Estimated by a model fitted to DFT

{"formula": "diamond-cubic Ge", "sg": "Fd-3m", "case": "In on Ge's site next to interstitial Fe", "xc": "surrogate HSE06", "remark": "shallow levels aren't counted", "position of the +1/0 level above the VBM [eV]": 0.02}
{"formula": "anatase TiO2", "case": "O_i defect directly beside the Se_O substitutional defect", "xc": "ML-HSE06", "remark": "shallow levels aren't counted", "transition level above valence band (+4/+2) [eV]": 1.63}
{"formula": "2H-WSe2", "sg": "P63/mmc", "case": "Na substituting for W directly beside the Hf_W substitutional defect", "xc": "estimated HSE06", "remark": "shallow levels aren't counted", "energy of the 0/-1 transition above the valence band top [eV]": 0.21}
{"formula": "polar orthorhombic HfO2", "sg": "Pca21", "case": "V_Hf defect as a nearest neighbour of an interstitial N atom", "xc": "ML-HSE06", "remark": "shallow levels aren't counted", "thermodynamic -1/-2 level above the valence band [eV]": 2.44}
{"formula": "corundum (Al2O3)", "case": "As_Al substitutional defect as a nearest neighbour of As substituting for Al", "xc": "ML-estimated HSE06", "remark": "shallow levels aren't counted", "thermodynamic charge transition level (-2/-4) from the valence band [eV]": 6.59}
{"formula": "wurtzite ZnO", "case": "Nb on Zn's site next to O on Zn's site", "xc": "ML-predicted HSE06", "remark": "shallow levels aren't counted", "ε(+1/0) referenced to the valence band edge [eV]": 2.19}
{"formula": "In0.5Ga0.5As, with In and Ga in alternate (001) planes (the real alloy is mostly random)", "case": "complex of lithium substituting for gallium and a Mg_In substitution", "xc": "estimated HSE06", "remark": "shallow levels aren't counted", "-1/-2 level, VBM-referenced [eV]": 0.34}
{"formula": "α-CaF2", "case": "As on Ca's site next to Sn on Ca's site", "xc": "ML-estimated HSE06", "remark": "shallow levels aren't counted", "ε(+1/-1) − E_V [eV]": 5.5}